Estimated by a model fitted to DFT

ML-estimated HSE predicts that the fluorine-selenium pair (F_i–Se_C) in 4H-silicon carbide (P6_3mc) has an association energy (Fermi energy at the conduction band edge, positive = bound) of 0.45 eV. surrogate HSE gives W on Hf's site next to interstitial Na in monoclinic HfO2 (P21/c) an association energy (W_Hf^{•} + Na_i^{•} ⇌ (W_Hf-Na_i)^{••}, positive = bound) of -0.04 eV. surrogate HSE gives the beryllium-boron pair (Be_Al–B_Al) in alpha-alumina an association energy (Fermi energy at the valence band edge, positive = bound) of -0.06 eV. ML-predicted HSE gives the sodium-fluorine pair (Na_i–F_i) in wurtzite zinc oxide (P6_3mc) an association energy (F_i′ + Na_i^{•} ⇌ (F_i-Na_i)^{×}, positive = bound) of 0.79 eV.